According to ML-r2SCAN with HSE06 band edges, HfSi2 on 4H-SiC(000-1) (remark: this method failed a lab check) has an n-SBH of 1.66 eV.
According to ML-r2SCAN with HSE06 band edges, Ni3B on ZnO(0001) (remark: this method failed a lab check) has an n-SBH of -0.06 eV.
According to ML-r2SCAN with HSE06 band edges, ScNi2Ga on GaN(000-1) (remark: this method failed a lab check) has an n-SBH of 0.38 eV.
According to ML-r2SCAN with HSE06 band edges, ErPt2 on InP(001) (remark: this method failed a lab check; 4f levels left out) has an n-SBH of 0.18 eV.
At the ML-r2SCAN with HSE06 band edges level, Ti2N on GaN(000-1) (remark: this method failed a lab check) shows an n-SBH of 0.76 eV.
At the ML-r2SCAN with HSE06 band edges level, VNi2Ga on top of diamond(001) (remark: this method failed a lab check) shows an n-SBH of 4.12 eV.
At the ML-r2SCAN with HSE06 band edges level, Y2Au on top of CdS(10-10) (remark: this method failed a lab check) shows an n-SBH of -0.17 eV.
At the ML-r2SCAN with HSE06 band edges level, Mo3Os on top of Si(110), with P segregated at the interface (remark: this method failed a lab check) shows an n-SBH of 0.45 eV.
At the ML-r2SCAN with HSE06 band edges level, Ti5Sn3 on top of Si(001), with Sn segregated at the interface (remark: this method failed a lab check) shows an n-SBH of 0.34 eV.
At the ML-r2SCAN with HSE06 band edges level, YPt3 on top of diamond(110) (remark: this method failed a lab check) shows an n-SBH of 4.14 eV.
At the ML-r2SCAN with HSE06 band edges level, VGe2 on top of GaAs(110) (remark: this method failed a lab check) shows an n-SBH of 0.64 eV.
At the ML-r2SCAN with HSE06 band edges level, Sb on c-BN(110) (remark: this method failed a lab check) shows an n-SBH of 2.37 eV.